At the ML model of a dielectric-dependent hybrid + SOC level, the KNbO3–AgTaO3 heterointerface, pseudomorphic on La0.5Y0.5Ga0.25Sc0.75O3(001) (remark: this method failed a lab check) shows a barrier height for electrons going from the first layer to the second layer of 0.8 eV.
At the ML model of a dielectric-dependent hybrid + SOC level, the β-(AlxGa1−x)2O3 (x = 0.75)–β-Ga2O3 heterointerface, pseudomorphic on β-Al1.25Ga0.75O3(010) (remark: this method failed a lab check) shows a barrier height for electrons going from the first layer to the second layer of -1.6 eV.
At the ML model of a dielectric-dependent hybrid + SOC level, the PbTiO3–LaxBi1−xScO3 (x = 0.5) heterointerface, pseudomorphic on BaHf0.75Ti0.25O3(001) (remark: this method failed a lab check) shows a barrier height for electrons going from the first layer to the second layer of 1.2 eV.
According to an ML model of a dielectric-dependent hybrid + SOC, the β-(AlxGa1−x)2O3 (x = 0.25)–β-AlxIn1−xGaO3 (x = 0.5) heterointerface, pseudomorphic on β-Al1.5Ga0.5O3(−201) (remark: this method failed a lab check) has a barrier height for electrons going from the first layer to the second layer of -0.4 eV.
According to an ML model of a dielectric-dependent hybrid + SOC, the SrxPb1−xSnO3 (x = 0.5)–KTaxNb1−xO3 (x = 0.25) heterointerface, pseudomorphic on LaSc0.5Lu0.5O3(001) (remark: this method failed a lab check) has a barrier height for electrons going from the first layer to the second layer of -0.6 eV.
At the ML model of a dielectric-dependent hybrid + SOC level, the β-AlxIn1−xGaO3 (x = 0.5)–β-(InxGa1−x)2O3 (x = 0.125) heterointerface, pseudomorphic on β-AlGaO3(−201) (remark: this method failed a lab check) shows a barrier height for electrons going from the first layer to the second layer of -0.1 eV.
According to an ML model of a dielectric-dependent hybrid + SOC, the SrZrxTi1−xO3 (x = 0.5)–KNbxSb1−xO3 (x = 0.5) heterointerface, pseudomorphic on BiInO3(001) (remark: this method failed a lab check) has a barrier height for electrons going from the first layer to the second layer of -0.6 eV.
According to an ML model of a dielectric-dependent hybrid + SOC, β-In0.25Ga1.75O3/β-In0.5Ga1.5O3 on β-Al0.5Ga1.5O3(001) (remark: this method failed a lab check) has a barrier height for electrons going from the first layer to the second layer of -0.2 eV.
At the ML model of a dielectric-dependent hybrid + SOC level, KNb0.75Sb0.25O3/BaTiO3 on PbTiO3(001) (remark: this method failed a lab check) shows a barrier height for electrons going from the first layer to the second layer of 0.5 eV.
According to an ML model of a dielectric-dependent hybrid + SOC, K0.5Ag0.5NbO3/Ba0.5Sr0.5GeO3 on SrTiO3(001) (remark: this method failed a lab check) has a barrier height for electrons going from the first layer to the second layer of -1.2 eV.
According to an ML model of a dielectric-dependent hybrid + SOC, the K0.5Na0.5Ta0.25Nb0.75O3–K0.5Ag0.5Ta0.25Sb0.75O3 heterointerface, pseudomorphic on Ca0.5Pb0.5Zr0.5Ge0.5O3(001) (remark: this method failed a lab check) has a barrier height for electrons going from the first layer to the second layer of -0.4 eV.
According to an ML model of a dielectric-dependent hybrid + SOC, β-Al0.25In0.25Ga1.5O3/β-Al1.25In0.5Ga0.25O3 on β-In0.25Ga1.75O3(001) (remark: this method failed a lab check) has a barrier height for electrons going from the first layer to the second layer of 0.5 eV.
At the ML model of a dielectric-dependent hybrid + SOC level, the β-(AlxGa1−x)2O3 (x = 0.375)–β-Al0.5In0.25Ga1.25O3 heterointerface, pseudomorphic on β-Al0.25In0.25Ga1.5O3(−201) (remark: this method failed a lab check) shows a barrier height for electrons going from the first layer to the second layer of -0.3 eV.
According to an ML model of a dielectric-dependent hybrid + SOC, the LaxY1−xScO3 (x = 0.5)–AgTaO3 heterointerface, pseudomorphic on SrHfO3(001) (remark: this method failed a lab check) has a barrier height for electrons going from the first layer to the second layer of -2.3 eV.
According to an ML model of a dielectric-dependent hybrid + SOC, Ca0.5Pb0.5SnO3/SrHfO3 on K0.5Na0.5NbO3(001) (remark: this method failed a lab check) has a barrier height for electrons going from the first layer to the second layer of 1.7 eV.
At the ML model of a dielectric-dependent hybrid + SOC level, the NaSbO3–K0.5Ag0.5Ta0.5Nb0.5O3 heterointerface, pseudomorphic on K0.5Na0.5TaO3(001) (remark: this method failed a lab check) shows a barrier height for electrons going from the first layer to the second layer of 0.9 eV.